Surrogate-model predictions

AgCd2GaS4 (010) grown on magnesium antimonide (10-11) by ML-r²SCAN+rVV10 → interface separation energy 0.63 J m⁻²
strontium nitride iodide (10-14) grown on barium stannate (110) by ML-r²SCAN+rVV10 → interface separation energy 0.9 J m⁻²
lanthanum (111)/V-ended vanadium diboride (0001) (aluminium diboride structure) interface by ML-r²SCAN+rVV10 (remark: this method has passed no lab check, and failed one on pairs that react) → work of interfacial separation per unit area 3.08 J m⁻²
Im-3m Ta(110) on I-42d CuInSe2(101) by ML-r²SCAN+rVV10 (remark: this method failed a lab check: work of separation) → interface separation energy 2.67 J m⁻²
thallium (10-10) grown on ruthenium (0001) by ML-r²SCAN+rVV10 → interface separation energy 2.31 J m⁻²
ZrW2 (100) grown on CoPt (001) by ML-r²SCAN+rVV10 → interface separation energy 5.64 J m⁻²
Ba2ZrS4 (001) grown on actinium oxybromide (001) by ML-r²SCAN+rVV10 → interface separation energy 0.22 J m⁻²
copper (100) grown on ruthenium dioxide (101) by ML-r²SCAN+rVV10 → interface separation energy 1.95 J m⁻²
RbHoO2 (10-11) grown on zinc selenide (110) by ML-r²SCAN+rVV10 → interface separation energy 0.76 J m⁻²
HoTl (100) grown on diniobium carbide (100) by ML-r²SCAN+rVV10 → interface separation energy 3.62 J m⁻²
BaPdS2 (110) grown on aluminum arsenide (110) by ML-r²SCAN+rVV10 → interface separation energy 0.57 J m⁻²
R-3 CaMgC2O6(10-14) on Cmcm InPO4(010) by ML-r²SCAN+rVV10 → interface separation energy 0.69 J m⁻²
P-3m1 SrZn2As2(0001) on R3m MoS2(0001) by ML-r²SCAN+rVV10 → interface separation energy 0.36 J m⁻²
B13C2 (0001) grown on Pt3Ge (101) by ML-r²SCAN+rVV10 → interface separation energy 4.12 J m⁻²
LaPd3 (111) grown on magnesium heptaboride (001) by ML-r²SCAN+rVV10 (remark: this method failed a lab check: work of separation) → interface separation energy 3 J m⁻²
technetium (10-11) grown on calcium hydride iodide (001) by ML-r²SCAN+rVV10 (remark: this method failed a lab check: work of separation) → interface separation energy 0.57 J m⁻²